According to ML-r²SCAN+rVV10 with HSE06 band edges, Pnma SrNbO3(010) on Pnnm InS(100) (remark: this method failed a lab check) has a hole barrier of 1.89 eV.